Neural-network predictions (not first-principles results):

Pd(SbF$_6$)$_2$ (space group #2) by ML-r2SCAN+rVV10 and HSE06 => electronic permittivity 2.30
SnLaCuS$_3$ (space group #63) by ML-DFT (r2SCAN) => electronic permittivity 8.7
Cs$_2$S$_2$Te$_7$ (space group #2) by ML-DFT (r2SCAN) => electronic permittivity by r2SCAN 9.4
Rb$_2$ReF$_7$ (space group #15) by ML-DFT (r2SCAN) => electronic permittivity 2.22
C$_9$H$_{10}$F$_6$O$_5$ (space group #4) by ML-DFT (r2SCAN) => electronic permittivity by r2SCAN 2.20
Li$_2$CdBr$_4$ (space group #1) by ML-DFT (r2SCAN) => electronic permittivity by r2SCAN 3.02
TaC$_5$PO$_3$NH$_6$Cl$_2$ (space group #14) by ML-DFT (r2SCAN) => electronic permittivity by r2SCAN 3.07
CaYSnP$_3$ (space group #63) by ML-DFT (r2SCAN) => electronic permittivity by r2SCAN 10.1
Cs$_2$NaY$_2$(AsO$_4$)$_3$ (space group #142) by ML-DFT (r2SCAN) => electronic permittivity by r2SCAN 3.09
RbMg$_2$SiS$_7$ (space group #15) by ML-r2SCAN and HSE06 => electronic permittivity 4.03
Y$_3$CuGeSe$_7$ (space group #173) by ML-hybrid DFT (HSE06) => electronic permittivity 7.82
MgNiP$_2$O$_7$ (space group #5) by ML-r2SCAN+U and HSE06 => electronic permittivity 2.84
Ba3Sn2TiO9 (space group P-3m1) by ML-DFT (r2SCAN) => electronic permittivity 4.61
AgAlCr$_4$S$_8$ (space group #216) by ML-r2SCAN and HSE06 => electronic permittivity 7.57
Ga$_3$PSe$_3$ (space group #8) by ML-r2SCAN and r2SCAN+rVV10 => electronic permittivity 7.68
Cu2BiAlO6 (space group P21/c) by ML-r2SCAN+U and HSE06 => electronic permittivity 6.12
PbZrF6 (space group P21/c) by ML-hybrid DFT (HSE06) => electronic permittivity 2.65
Al$_4$GeO$_8$ (space group #12) by ML-hybrid DFT (HSE06) => electronic permittivity 2.94
LiCo(SeO$_4$)F (space group #2) by ML-r2SCAN+U and HSE06 => electronic permittivity 2.77
V$_2$N$_5$ (space group #4) by ML-DFT (r2SCAN) => electronic permittivity 15.9
Fe$_2$Se$_3$S (space group #2) by ML-hybrid DFT (HSE06) => electronic permittivity 14.6
BaGa$_2$O$_3$S (space group #6) by ML-DFT (r2SCAN) => electronic permittivity 3.62
Cs$_{15}$Sr$_6$Lu$_3$Hf$_2$Ni$_{12}$O$_{40}$ (space group #6) by ML-DFT (r2SCAN) => electronic permittivity by r2SCAN 4.15
Mo(PO$_4$)F (space group #12) by ML-hybrid DFT (HSE06) => electronic permittivity 3.40
TiS15O32 (space group Cm) by ML-DFT (r2SCAN) => electronic permittivity by r2SCAN 3.12
Hf$_7$WO$_{16}$ (space group #62) by ML-hybrid DFT (HSE06) => electronic permittivity 4.80
Ca$_2$Mg(CO$_3$)$_3$ (space group #71) by ML-r2SCANh => electronic permittivity 2.57
CsTlHg$_2$Se$_4$ (space group #23) by ML-r2SCAN and r2SCAN+rVV10 => electronic permittivity 6.13
LaAlF$_6$ (space group #166) by ML-DFT (r2SCAN) => electronic permittivity by r2SCAN 2.45
FeGaAl$_2$ (space group #136) by ML-DFT (r2SCAN) => electronic permittivity 21.7
Ga4S3 (space group Pnnm) by ML-r2SCAN and r2SCAN+rVV10 => electronic permittivity 9.6
NaCa2LaS4 (space group P2/m) by ML-DFT (r2SCAN) => electronic permittivity 4.75